ML estimates for possibly hypothetical materials.

Crystal & Space group & Functional & Static ε_r \\
\hline
MgH₂P₂O₇ & C2/c, no. 15 & ML-r²SCAN & 5.52 \\
Cs₂PtF₆ & Fm3̄m, no. 225 & ML-r2SCAN and HSE06 & 4.46 \\
KSeO₂F & Pnma, no. 62 & ML-r2SCAN0 & 5.50 \\
Ca2AlRhO5 & Cmc21 & ML-r²SCAN & 13.2 \\